A machine-learned model estimated all of the following values to approximate the stated functional; they are not calculations or measurements. Some random noise has been added.

As for a substitutional N atom where TaNi$_{2}$Ga (relaxed from COD 1522471) meets Si(110) (remark: an idealized interface), the interfacial dopant segregation energy with estimated r²SCAN comes out at about -2.4 eV.
Here the interstitial binding energy (relative to the existing neutral cluster and a distant neutral interstitial, positive if bound) for the Li_i defect added to a vacant site bordered by four Te in substitutional positions in Ge is given by estimated HSE as 0.9 eV.
[estimated r²SCAN] The work of adhesion (energy per area to part the interface into relaxed surfaces, leaving the impurity where the energy is lower) for the Sn(100)/ZnAl$_{2}$O$_{4}$(001) interface after the addition of 3.1 N atoms per square nanometre (remark: not checked against measurements) is 0.45 J m⁻².
Evaluating the pairing energy (positive = bound) for neutral defects for Al on Ge's site next to Co on Ge's site in zinc-blende SiGe (F-43m, an ordered alloy) with estimated HSE gives about 0.42 eV.
Estimated work of separation after relaxation for Au(001) on bixbyite-structured In$_{2}$O$_{3}$(110) with S at a coverage of 0.89 ML trapped beneath the film (remark: this method failed a lab check: a work of adhesion's change between two substrates) (estimated r2SCAN+rVV10): about 0.9 J m⁻².
